ordered Hf₀.₅Ti₀.₅S₂ in P2/m by ML-r2SCAN+rVV10 → vibrational contribution to the free energy at 100 K 37.6 meV per atom